According to ML-r²SCAN+U, Ra2CaNpO6 (space group C2/m) (T/K = 300) has an isotopically pure lattice thermal conductivity of 2.0 W/(m K).
At the ML-HSE06 level, LiHgInTe3 (space group P21) shows an estimated band gap of 1.6 eV.
According to ML-r²SCAN+rVV10 with HSE06 band edges, the Ru (10-10)/CaSe (100) contact (remark: this method failed a lab check) has an electron barrier of 0.8 eV.
According to ML-r²SCAN, a-As0.49Sb0.21S0.3 (remark: a learned potential made the glass) has a static dielectric constant of 19.